compound  symmetry  case  functional  total energy change on exchanging the positions of two nearby atoms [eV]
NaAlMo2O8  No. 15  (Mo_Al + Al_Mo) defect complex, charge: 0  ML-r²SCAN+U  3.32
Ni8HfTi7O24  I4mm  Hf and Ti on each other's sites, charge: 0  ML-r²SCAN  -0.18
ordered ZrSe1.5S1.5  No. 6  (S_Zr + Zr_S) defect complex, charge: 0  ML-r²SCAN+rVV10  4.23
LaPrMgPb  No. 216  (Mg_Pb + Pb_Mg) defect complex, charge: 0  ML-r²SCAN  -0.12
Bi2TeMo2  No. 1  (Mo_Bi + Bi_Mo) defect complex, charge: 0  ML-r²SCAN+rVV10  3.74
VRh8Pt2  P-1  Rh and Pt on each other's sites, charge: 0  ML-r²SCAN  -0.18
HfGa  No. 63  (Ga_Hf + Hf_Ga) defect complex, charge: 0  ML-r²SCAN  3.98
Sm3ReO7  No. 38  (Re_Sm + Sm_Re) defect complex, charge: 0  ML-r²SCAN  3.83